{"formula": "Ti15Bi16ReO48", "sg": "P1", "xc": "ML-r²SCAN", "density [g/cm³]": 7.8}
{"formula": "Cs2Pd9Pt6Se30", "sg": "P-31m, No. 162", "xc": "ML-r²SCAN", "density [g/cm³]": 6.7}
{"formula": "Sc3TiPt12", "sg": "P4/mmm, No. 123", "xc": "ML-r²SCAN", "density [g/cm³]": 17}
{"formula": "Cs3Pb2PaSe6", "sg": "C2/m, No. 12", "xc": "ML-r²SCAN+rVV10", "density [g/cm³]": 6.2}